Estimated by a model fitted to DFT

At the ML-estimated r2SCAN+rVV10 level, the monoclinic Co2Al9(001)/tetragonal CdSiAs2(101) interface (remark: this method failed a lab check: work of separation) shows a work of separation of 1.24 J/m².
According to ML-estimated r2SCAN+rVV10, the orthorhombic Cu2GeTe3(121)/tetragonal W5Si3(110) interface has a work of separation of 2.45 J/m².
At the ML-estimated r2SCAN+rVV10 level, the fcc Au(100)/α-Zn2SiO4(11-20) interface (remark: this method failed a lab check: work of separation) shows a work of separation of 1.09 J/m².
According to ML-estimated r2SCAN+rVV10, the tetragonal YB4(100)/cubic Ge(111) interface (remark: this method failed a lab check: work of separation) has a work of separation of 2.69 J/m².